Estimated by a model fitted to DFT

Compound; Symmetry; System; Method; Migration barrier [eV]
zinc telluride; F-43m; migration of the S_Te–Vac_Te pair, zinc-blende, doubly positive; estimated DFT (r2SCAN); 1.47
beryllium oxide; P63mc; migration of the As_O–Vac_O pair, wurtzite, singly negative; ML-estimated DFT (r2SCAN); 4.83
AlAs; F-43m; Ta migration by the interstitial mechanism, zinc-blende, charge 0; ML-predicted hybrid DFT (HSE06); 1.93
alumina; C2/m; fluorine interstitial migration, θ-phase, singly positive; ML-predicted DFT (r2SCAN); 1.29
tungsten disulfide; P63/mmc; calcium interstitial migration, bulk 2H, doubly positive; ML-DFT (r2SCAN); 1.4
zirconium nitride; Fm-3m; migration of the B_N–Vac_N pair, rock-salt; estimated DFT (r2SCAN); 4.2
indium phosphide; F-43m; zirconium interstitial migration, zinc-blende, singly positive; estimated DFT (r2SCAN); 1.63
yttrium oxide; Ia-3; gold interstitial migration, bixbyite, triply positive; ML-predicted DFT (r2SCAN); 1.48
silicon carbide; P63mc; migration of the Co_C–Vac_C pair, 4H, doubly positive; ML-predicted DFT (r2SCAN); 4.78
scandium oxide; Ia-3; migration of the Cl_O–Vac_O pair, bixbyite, triply positive; ML-predicted DFT (r2SCAN); 1.84
cadmium telluride; F-43m; calcium interstitial migration, zinc-blende, doubly positive; surrogate DFT (r2SCAN); 0.94
titanium dioxide; P42/mnm; migration of the Ta_Ti–Vac_Ti pair, rutile, triply negative; ML-hybrid DFT (HSE06); 2.46